Estimates for ideal, clean interfaces

Q: What does surrogate r²SCAN+rVV10 give for TaRu(111)/Ba₂CaWO₆(110) (remark: this method failed a lab check: work of separation)?
A: The work of separation is 2.59 J m⁻².

Q: What does surrogate r²SCAN+rVV10 give for MgO(100)/SrAu₂O₄(100)?
A: The work of separation is 0.99 J m⁻².

Q: What does surrogate r²SCAN+rVV10 give for NbGe₂(101̄0)/MgI₂(011̄1) (remark: this method failed a lab check: work of separation)?
A: The work of separation is 0.92 J m⁻².

Q: What does surrogate r²SCAN+rVV10 give for Ir(001) on V2C(110) (ζ-Fe2N structure) (remark: this method has passed no lab check, and failed one on pairs that react)?
A: The work of separation is 5.81 J m⁻².